# Neural-network predictions for materials that may not exist (not first-principles results)

Q: What does ML-DFT-r2SCAN give for a-(Ta2O5)0.481(ZrO2)0.519 (remark: a learned potential made the glass)?
A: The ε(0) is 20.

Q: What does ML-DFT-r2SCAN give for a-As7Se72S21 (remark: a learned potential made the glass)?
A: The ε(0) is 7.5.

Task: estimate the ML-DFT-r2SCAN result for amorphous Zn-Sn-Si-Hf-O (cation ratio Zn:Sn:Si:Hf = 66:21:10:3) (remark: a learned potential made the glass).
Answer: ε(0) 13

Task: estimate the ML-DFT-r2SCAN result for a-Al32O68 (remark: a learned potential made the glass).
Answer: ε(0) 9

Q: What does ML-DFT-r2SCAN give for amorphous Mg52Si48 oxynitride with 12% N (remark: a learned potential made the glass)?
A: The ε(0) is 8.

Task: estimate the ML-DFT-r2SCAN result for a-Al45Te33Se22 (remark: a learned potential made the glass).
Answer: ε(0) 11

Task: estimate the ML-DFT-r2SCAN result for a-(P2O5)0.653(SrO)0.281(ZrO2)0.066 (remark: a learned potential made the glass).
Answer: ε(0) 6.2

Q: What does ML-DFT-r2SCAN give for a-(In2O3)0.449(SiO2)0.304(WO3)0.246 (remark: a learned potential made the glass)?
A: The ε(0) is 13.

Q: What does ML-DFT-r2SCAN give for a-(In2O3)0.266(WO3)0.304(SnO2)0.253(ZnO)0.177 (remark: a learned potential made the glass)?
A: The ε(0) is 15.

Q: What does ML-DFT-r2SCAN give for amorphous Bi53Zr32Ti15 oxide (remark: a learned potential made the glass)?
A: The ε(0) is 26.

Task: estimate the ML-DFT-r2SCAN result for a-(SiO2)0.758(Ga2O3)0.193(Y2O3)0.05 (remark: a learned potential made the glass).
Answer: ε(0) 6.3

Task: estimate the ML-DFT-r2SCAN result for a-Ge22As36Se42 (remark: a learned potential made the glass).
Answer: ε(0) 12